Estimates, from a fitted model

Table. ML-estimated band gap energy [electronvolts].
rubidium cesium telluride Rb5CsTe3 3.07
HoFe0.99H0.01O3 2.10
Cd3Se4Tl2 1.70
iron vanadium telluride FeV4Te8 0.08
Y2SeO2 3.69
LaZr2HN4 2.30
potassium ruthenium oxide KRuO2 0.63
Hg3Bi3S2I11 1.91
rubidium yttrium titanium oxide Rb2Y2Ti3O10 3.38
W0.9P0.1S2 2.09
Si2.94Ge0.06Ru2 0.73
YAgP2S5.1O0.9 2.76
AuIn2ISe3 (#216) 1.55
BaY2CaS5 2.76
indium gallium nitride In0.11Ga0.89N 2.89
intermetallic NbSn0.94In0.06Ir (#216) 0.80
Sr1.8Ba0.2V2Se3O15 2.81
Ga2Sr3H2O5 3.98
strontium lead oxide Sr0.95Pb0.05O 4.60
Dy6MgSi2S0.84Se13.16 2.06
NaInBr4O12 4.82
CsRbTe 3.27
LiAgS2Zn 2.59
Ir0.75C0.25Se1.92 1.23